A fitted model's guesses for possibly hypothetical materials

| Crystal | Space group | Case | Theory | Remark | Result |
|---|---|---|---|---|---|
| Ca2Pd4InGe3 | P-4m2 | neutral In vacancy, In-rich | ML-r2SCAN | - | ΔE_f 1.3 eV |
| (213̄2)-oriented Sc₅Ge₄ surface | P6₃/mcm, no. 193 | - | ML-r2SCAN | - | work function 3.7 eV |
| melt-quenched amorphous 63.3SnO₂·25.6ZnO·11.1La₂O₃ | - | - | ML-r2SCAN+rVV10 | a learned potential made the glass | volumetric mass density 6.4 g cm⁻³ |
| R-3m Bi2Se3(0001) on Fd-3m C(111) | - | - | ML-r2SCAN+rVV10 | this method failed a lab check | interfacial work of separation 1.3 J m⁻² |
| lanthanum metal | P6₃/mmc, no. 194 | Ca as a dilute alloying solute | ML-r2SCAN | - | heat of solution with respect to the pure elemental solute 0.2 eV |
| AuSbS₃ | P2₁/c, no. 14 | - | ML-r2SCAN+rVV10 | without LO-TO splitting | highest optical phonon frequency at Γ 387 cm⁻¹ |
| film of PtW on amorphous HfO₂ | - | - | ML-r2SCAN | a learned potential made the glass | unrelaxed work of adhesion 2.4 J m⁻² |
| CoNb₆Y₃Si₄ | Pbam, no. 55 | Co–Si exchange defect, charge: 0 | ML-r2SCAN | - | swap energy ΔE_swap for two nearby atoms 1.2 eV |
| Au₃Ni₃La₂Cs₃Se₁₀ | P1̄, no. 2 | - | ML-r2SCAN+rVV10 | - | conduction-band effective mass 3 m₀ |
| Cs₂O(101̄4) (R3̄m)/BiOF(001) (P4/nmm) | - | - | ML-r2SCAN+rVV10 | this method failed a lab check | interfacial work of separation 0.5 J m⁻² |
| Co₂Zr₆Si | C2/m, no. 12 | - | ML-r2SCAN | - | shear elastic modulus 45 GPa |
| Cd(0001) on O-ended PtCoO2(0001) (delafossite structure) | - | - | ML-r2SCAN+rVV10 | this method failed a lab check | interfacial work of separation 2.2 J m⁻² |
| Li2YNpTe4 | P2/m | - | ML-r2SCAN+rVV10 | - | conduction-band effective mass 0.4 m₀ |
| ScB₂(101̄1) covered by CuAu(101) | - | - | ML-r2SCAN+rVV10 | this method failed a lab check | interfacial work of separation 2.8 J m⁻² |
| Al0.5625Ga0.4375P0.25Sb0.75/ZnS0.3125Te0.6875 on InP(001) | - | - | ML-HSE06+SOC | this method failed a lab check | valence-band edge of Al₀.₅₆₂₅Ga₀.₄₃₇₅P₀.₂₅Sb₀.₇₅ above that of ZnS₀.₃₁₂₅Te₀.₆₈₇₅ 0.6 eV |
| P-3m1 Nd2O2S(0001) on P-3m1 La2O3(0001) | - | - | ML-r2SCAN+rVV10 with HSE06 band edges | 4f levels left out | valence-band edge of Nd₂O₂S above that of La₂O₃ 0.9 eV |